Rough figures, taken from calculations and perturbed at random

F at a site normally held by O immediately neighbouring one Sr atom in place of a host Zr atom in monoclinic ZrO2 [P21/c] was studied in approximate HSE06 (remark: the host may rearrange around F_O–Sr_Zr(+2); the host may rearrange around F_O–Sr_Zr(+1)), where its transition level above valence band (+2/+1) equals 0.65 eV. Within approximate HSE06, a complex of a La_Zr substitution and a W_Hf substitution in HfZrO4 [Pc] (an ordered alloy) is found to have a -2/-3 thermodynamic level (from VBM) of 5.23 eV. Within approximate HSE06, one S atom in place of a host O atom paired with the S-on-O substitution at nearest-neighbour distance in monoclinic HfO2 (remark: the host may rearrange around S_O–S_O(+8); S_O–S_O(+8) may not be converged; S_O–S_O(+6) may not be converged; the host may rearrange around S_O–S_O(+6); a level of S_O–S_O may be missing) is found to have a CBM-referenced depth of ε(+8/+6) of 5.08 eV. A vacancy of O next to interstitial H in ZrSiO4 [I41/amd] was studied in approximate HSE06, where its binding energy (positive if they attract) (between neutral defects) equals 2.56 eV.